bromine in silver at 400 K by ML-r2SCAN -> free energy of segregation to grain boundaries -0.60 eV
Mg-Pd-Au-Bi compound Mg2Pd4AuBi (R-3m, rhombohedral), (11-26)-oriented surface by ML-r2SCAN -> surface energy 1.04 J/m²
cesium thallium indium selenide (CsTl2In3Se6) (C2/m, monoclinic) by ML-r2SCAN+rVV10 -> shear modulus 18.6 GPa
Re2PtP6 (Pmmn) by ML-HSE06 -> estimated band gap 0.03 eV
Sr3Rh on amorphous HfSiO4 by ML-r2SCAN (remark: a learned potential made the glass; this method failed a lab check) -> effective work function 3.66 eV
amorphous Ge-Te-As (45 at.% Te and 10 at.% As, balance Ge) by ML-r2SCAN (remark: a learned potential made the glass) -> static dielectric constant 28.7
F-43m ScNiSb(100) on P-3m1 BaMg2As2(10-11), fit 2 by ML-r2SCAN+rVV10 (remark: this method failed a lab check) -> work of separation 1.28 J/m²
lithium magnesium telluride (Li6MgTe4) (Cmcm, orthorhombic) by ML-r2SCAN+rVV10 -> formation energy -1.12 eV per atom
bilayer Ti2PSe2 by ML-r2SCAN+rVV10 (remark: this method failed a lab check) -> work of separation 0.374 J/m²
tantalum cobalt gallium antimonide (Ta2Co2GaSb) (P-4m2, tetragonal) by ML-r2SCAN+rVV10 -> formation energy -0.35 eV per atom
yttrium silver selenide (Y5AgSe8) (C2/m, monoclinic), (20-1)-oriented surface by ML-r2SCAN+rVV10 -> surface energy 0.52 J/m²
Li8TaNb7O24 (R3), (0001) surface by ML-r2SCAN -> ionization potential 7.04 eV
P4_2/mnm RuO2(101) on a P4_2/mnm TiO2(101) substrate by ML-r2SCAN+rVV10 with HSE06 band edges (remark: this method failed a lab check) -> electron barrier 1.51 eV
Ge2MgGa (P4/mmm, tetragonal) by ML-r2SCAN -> formation energy 0.11 eV per atom
a-Ti0.6Sb0.4O2.2 in contact with GaN by ML-r2SCAN with hybrid band edges (remark: a learned potential made the glass; this method failed a lab check) -> electron barrier 0.72 eV
Ba-Zn-Sn compound Ba3ZnSn3 (Cmcm, orthorhombic) by ML-r2SCAN -> estimated band gap 0.00 eV
Ra3Ge4P6 (P2_1/m, monoclinic), temperature: 300 by ML-r2SCAN+rVV10 -> mean lattice thermal conductivity with one isotope of each element at 300 K by the Boltzmann equation in r2SCAN 1.09 W/(m K)
strontium titanium fluoride (Sr2TiF8) (C2/m, monoclinic) by ML-r2SCAN -> mean electron effective mass 22.1 electron masses
MgO (Pm-3m), (111) surface by ML-r2SCAN -> surface energy 0.60 J/m²
a-ZrO2 with a Ca3Au metal gate by ML-r2SCAN (remark: a learned potential made the glass; this method failed a lab check) -> effective work function 3.55 eV
CuSiPd2 (R3m, rhombohedral) by ML-r2SCAN+rVV10 -> bulk modulus 179 GPa
amorphous silicon phosphorus boron oxide (P/(Si+P+B) = 0.16, B/(Si+P+B) = 0.14) by ML-r2SCAN+rVV10 (remark: a learned potential made the glass) -> density 2.22 g/cm³
Nb-terminated 211 MAX-structured Nb2AlC(0001)/Mo(110) interface by ML-r2SCAN+rVV10 (remark: this method failed a lab check) -> work of separation 5.43 J/m²
La6CuIn2 (P-62m) by ML-r2SCAN -> shear modulus 15.3 GPa
amorphous Te-Se-Sb-As (29 at.% Se, 21 at.% Sb and 15 at.% As, balance Te) by ML-r2SCAN with HSE06's shift (remark: a learned potential made the glass; this method failed a lab check) -> estimated Tauc gap 0.84 eV
a-SiO2 with a largely disordered Ca metal gate by ML-r2SCAN (remark: a learned potential made the glass) -> unrelaxed work of separation 3.53 J/m²
rutile-structured SnO2(110)/Ni(001) interface by ML-r2SCAN+rVV10 with HSE06 band edges -> electron barrier -0.09 eV
scandium tin telluride (Sc3SnTe2) (C2/m, monoclinic) by ML-r2SCAN+rVV10 -> plasma frequency 3.40 eV
Fr5HBr4 (I-4, tetragonal) by ML-r2SCAN+rVV10, without spin-orbit coupling, averaged at 300 K, over all directions -> mean hole mass 9.9 mₑ
amorphous Se-Ge-Ga (33 at.% Ge and 21 at.% Ga, balance Se) by an ML model of a learned potential -> density 4.72 g/cm³
ErH2/InP(110) contact by ML-r2SCAN -> interface energy -0.16 J/m²
C8H13I2NO (P2_1, monoclinic) by ML-DD-r2SCANH with spin-orbit coupling -> estimated band gap 4.96 eV